Calculated results with some random noise added

[approximate HSE06] zinc-blende InP, Si_In substitutional defect paired with a vacant In site at nearest-neighbour distance (remark: Si_In–v_In(+1) can rearrange into a lower defect; the host may rearrange around Si_In–v_In(+1); Si_In–v_In can rearrange into a lower defect): E(+1/0) − E_VBM = 0.12 eV
[approximate HSE06] wurtzite GaN (space group P63mc), Ge in place of one Ga atom beside a Cd atom occupying a Ga site: transition level above valence band (+1/0) = 0.34 eV
[approximate HSE06] sinoite (Si2N2O), O_N-V_Si complex (remark: O_N–v_Si can rearrange into a lower defect): ε(-1/-2) above the valence band maximum = 3.33 eV
[approximate HSE06] β-Ga2O3, substitutional Al on the Ga site and the Mg_Ga substitutional defect on neighbouring sites: ε(+1/0) referenced to the valence band edge = 0.21 eV
[approximate HSE06] cubic Y2O3, Hf_Y-Si_Y complex: thermodynamic charge transition level (+3/+2) from the valence band = 0.76 eV
[approximate HSE06] α-quartz SiO2 (space group P3221), S_O-Cu_i pair (remark: S_O–Cu_i(+2) is lower with its parts further apart): energy of the +2/+1 transition above the valence band top = 1.09 eV
[approximate HSE06] HfSiO4 (space group I41/amd), nearest-neighbour pair of Si on the Hf sublattice and the Ti_Hf substitutional defect: transition level above valence band (-1/-2) = 5.29 eV
[approximate HSE06] c-In2O3, S_O substitution (remark: the host may rearrange around S_O(+6); S_O(+6) may not be converged; the host may rearrange around S_O(+4); S_O(+4) may not be converged): transition level above valence band (+6/+4) = 0.59 eV
[approximate HSE06] silicon, Sb_Si-N_i complex: +1/0 level, VBM-referenced = 0.24 eV
[approximate HSE06] InGaZnO4 (space group P2/m), vacancy left by a missing Zn atom in the first coordination shell of the O monovacancy, an ordered alloy: energy of the +1/0 transition above the valence band top = 0.48 eV
[approximate HSE06] baddeleyite-type HfO2, F_i-H_i pair (remark: F_i–H_i can rearrange into a lower defect): location of ε(0/-2) above the valence band edge = 4.35 eV
[approximate HSE06] HfZrO4 (space group Pc), La on Hf's site, an ordered alloy: 0/-1 ionization level above the VBM = 0.77 eV
[approximate HSE06] SiGe, ordered as zinc blende (the real alloy is random), B_Ge-B_Si pair (remark: at or just beyond a band edge in HSE06): energy of the 0/-2 transition above the valence band top = -0.1 eV
[approximate HSE06] 4H-SiC, O on C's site next to interstitial O: E(+2/0) − E_VBM = 0.68 eV
[approximate HSE06] antiferrodistortive SrTiO3, nearest-neighbor pair of a vacancy on the O site and Fe substituting for Ti (remark: sensitive to the host's soft mode; the perfect host can distort, which the reference lacks): ε(+1/0) above the valence band maximum = 2.97 eV
[approximate HSE06] bulk 2H-MoS2, 1NN complex of Cl occupying one S site with the S vacancy (remark: Cl_S–v_S(+1) has its parts in two layers): +1/0 charge-state transition energy above the VBM = 0.39 eV
[approximate HSE06] m-ZrO2, F atom at an interstitial site beside substitutional C on the O sublattice (remark: C_O–F_i(+2) can rearrange into a lower defect; C_O–F_i(0) can rearrange into a lower defect; the host may rearrange around C_O–F_i(0); C_O–F_i can rearrange into a lower defect): +2/0 level relative to the VBM = 3.21 eV
[approximate HSE06] B4 ZnO, one N atom in place of a host O atom in the first coordination shell of the V_O defect: +1/-1 thermodynamic level (from VBM) = 1.76 eV
[approximate HSE06] corundum (Al2O3), C at an Al site: ε(0/-1) above the valence band maximum = 4.61 eV
[approximate HSE06] wurtzite AlN, Ga on Al's site next to Zn on Al's site: position of the 0/-1 level above the VBM = 1.54 eV
[approximate HSE06] zinc-blende GaAs (space group F-43m), B_Ga substitution next to a Ga atom occupying an As site (remark: B_Ga–Ga_As can rearrange into a lower defect; at or just beyond a band edge in HSE06): +2/+1 level relative to the VBM = -0.29 eV
[approximate HSE06] rutile SnO2, N_O-Nb_Sn complex (remark: N_O–Nb_Sn(+6) may not be converged; the host may rearrange around N_O–Nb_Sn(+6)): ε(+6/+1) above the valence band maximum = 0.09 eV
[approximate HSE06] hexagonal La2O3, O_i interstitial: transition level above valence band (0/-2) = 2.28 eV
[approximate HSE06] c-BN, O atom occupying a N site beside substitutional C on the N sublattice (remark: at or just beyond a band edge in HSE06): ε(0/-2) referenced to the valence band edge = 6.21 eV